Estimates, from a fitted model

For each compound: ML-estimated electron affinity E_A [eV]; ML-estimated melting point [K]; ML-estimated Debye temperature Θ_D [K]
Bi1 Ga1 S9 Tm4: 3.57 1540 261
Ca1 Ga4 O10 S1: 3.18 1567 458
Gd3 H4 O5 Sb1: 2.72 1337 309
CH6NTeBr3: 3.67 423 154
Ru0.94Fe0.06O1.9: 5.28 1671 568
CuCdC4O4N4: 3.64 643 240
Cl6 K3 La1: 1.27 939 195
Fe3 H11 Na2: 2.10 692 440
Mo3 S8: 4.38 1126 294
Ge3 Hg2 O6: 3.59 1026 239
Cl3 H5 Mg1 N2 Sn1: 2.53 580 242
BaCdSeO4: 1.88 1284 261
Ag1.99Te0.4O0.6: 4.05 1091 150
Si0.9O0.1 (Cmcm): 4.08 1282 539
Cl13 Hf3 K1: 3.35 762 155
Be3 P2: 3.28 1981 751